Learned estimates of DFT results for materials that may not exist (not first-principles results).

Bi2TeS2 (space group R-3m, #166), temperature: 300 K
functional: ML-r2SCAN+rVV10
k_L (no isotope scattering): 1.8 W/m·K

amorphous SiO2/HfO2 with an oxide layer of 75% Ac and 25% Al
functional: ML-r2SCAN meta-GGA
remark: a learned potential made the glass; this method failed a lab check; the HfO2 is largely crystalline
V_t shift: -0.48 V

ZnZrO3 (space group R3c, #161), Cl_O, growth conditions giving the lowest defect formation energy
functional: ML-r2SCAN with HSE06 band edges
remark: further charges may be stable
energy of defect formation with the Fermi level at the gap centre: 1.3 eV

HfSe3 (space group Pm-3m)
functional: ML-r2SCAN+rVV10
estimated E_gap: 0.0 eV

a-Zr0.42Y0.4La0.18O1.561N0.1
functional: ML-r2SCAN+rVV10
remark: a learned potential made the glass
energy of formation ΔE_f: -3.6 eV atom⁻¹

Sn0.8Pr0.2O1.9 deposited on GaN
functional: ML-r2SCAN with hybrid band edges
remark: a learned potential made the glass; this method failed a lab check; 4f levels left out
conduction band offset E_c(Sn0.8Pr0.2O1.9) − E_c(GaN): -0.8 eV

Cs6Be3Si4Te15 (space group P-43m)
functional: ML-r2SCAN+rVV10
bulk modulus B_0: 18 GPa

Rb2YPuO6(110) surface (space group Fm-3m, #225)
functional: ML-r2SCAN+U
ionisation energy: 5.7 eV

Ba0.5Pb0.5Zr0.5Hf0.5O3–Ba0.5Pb0.5HfO3 heterointerface grown on La0.5Y0.5Al0.5Lu0.5O3(001)
functional: an ML model of a dielectric-dependent hybrid + SOC
remark: this method failed a lab check
conduction band offset E_c(Ba0.5Pb0.5HfO3) − E_c(Ba0.5Pb0.5Zr0.5Hf0.5O3): 0.0 eV

amorphous 29.8B2O3-21.8Al2O3-38.7SiO2-9.7K2O (mol%)
functional: ML-r2SCAN+rVV10
remark: a learned potential made the glass
energy of formation ΔE_f: -2.8 eV atom⁻¹

Mo68Ni27Ti5 amorphous alloy
functional: ML-r2SCAN meta-GGA
remark: a learned potential made the glass
energy of formation ΔE_f: 0.2 eV atom⁻¹

half-Heusler LiCdSb, temperature: 300
functional: ML-r2SCAN+rVV10
directionally averaged lattice thermal conductivity κ_l at 300 K for a monoisotopic composition (Peierls–Boltzmann equation, r2SCAN): 5 W/m·K